CrYB4 (10-10) (P6/mmm)
functional: ML-DFT (r2SCAN)
workfunction: 3.41 eV

glassy Ta0.7Zn0.3O2.05
functional: ML-r²SCAN with HSE06's shift
remark: a learned potential made the glass; this method failed a lab check
estimated Tauc optical gap: 4.71 eV

glassy Pb0.46Ti0.42Nb0.12O1.6
functional: ML-r²SCAN+rVV10
remark: a learned potential made the glass
Young's modulus E: 52.7 GPa

crystalline MoTiN2/amorphous Al2O3 stack, interfacial oxygen 2 nm⁻²
functional: ML-DFT (r2SCAN)
remark: a learned potential made the glass
W_sep (unrelaxed): 2.74 J m⁻²

Li2GeN3 (0001) (P-3m1)
functional: ML-DFT (r2SCAN)
surface energy: 0.57 J m⁻²

Hf3N2 (R-3c)
functional: ML-r²SCAN+rVV10
E_f: -1.64 eV per atom

Ni4Au (301) (I4/m)
functional: ML-DFT (r2SCAN)
workfunction: 4.70 eV

Cs4HF3 (Pm-3m)
functional: ML-r²SCAN+rVV10
E_f: -2.24 eV per atom

glassy AlBOxNy (Al:B = 67:33, O:N = 73:27)
functional: ML-r²SCAN+rVV10
remark: a learned potential made the glass
Young's modulus E: 148 GPa

ordered K2LiSb0.6As0.4 (P63/mmc), K and Li on each other's sites, charge: 0
functional: ML-DFT (r2SCAN)
total energy change on exchanging the positions of two nearby atoms: 0.87 eV

TlCoLaH2 (P63/mmc), neutral lanthanum vacancy, at the La-rich extreme
functional: ML-DFT (r2SCAN)
defect formation enthalpy ΔHf: 3.47 eV

interface between ZrB2 and CdTe(110)
functional: ML-DFT (r2SCAN)
specific interface energy γi: 1.74 J m⁻²

cubic BAs(110) grown on cubic BaO(100)
functional: ML-r²SCAN+rVV10 with HSE06 band edges
VBO (BAs − BaO): -0.04 eV

K3Mn2Br2F5 (I4/mmm)
functional: ML-r²SCAN+U+rVV10
hole effective mass: 8.0 mₑ

Zn0.375Cd0.625Se/CdS0.875Te0.125 on GaAs(001)
functional: ML-HSE06 + SOC
remark: this method failed a lab check
VBO (Zn0.375Cd0.625Se − CdS0.875Te0.125): 0.15 eV

MgSiAs2 (I-42d), Ru on As's site, in the growth that favours it most
functional: ML-r²SCAN with HSE06 band edges
remark: further charges may be stable
E_form (EF at midgap): 3.12 eV

Ni(001) on CdF2(111) (fluorite structure)
functional: ML-r²SCAN+rVV10 with HSE06 band edges
ΦBn: 0.48 eV

1L-SnSe2 supported on Pb(111)
functional: ML-r²SCAN+rVV10
Wad (unrelaxed): 0.63 J m⁻²

Nb2Be2O7 (P-1)
functional: ML-hybrid DFT (HSE06)
estimated band gap: 4.59 eV

glassy SiAlLaOxNy (Si:Al:La = 50:41:9, O:N = 60:40)
functional: ML-r²SCAN with HSE06's shift
remark: a learned potential made the glass; this method failed a lab check
estimated Tauc optical gap: 5.12 eV

spinel cadmium cobaltite
functional: ML-r²SCAN+rVV10
bulk modulus B0: 217 GPa

NiAl(110) on Y2SiO5(−111) (X2 oxyorthosilicate structure)
functional: ML-r²SCAN+rVV10 with HSE06 band edges
ΦBn: 2.72 eV

HfMgY2O6 (P21/c)
functional: ML-hybrid DFT (HSE06)
remark: without LO-TO splitting
maximum zone-center phonon frequency (no LO-TO splitting): 695 1/cm

K2ZnSiS4 (I-4)
functional: ML-r²SCAN+rVV10
remark: without LO-TO splitting
maximum zone-center phonon frequency (no LO-TO splitting): 526 1/cm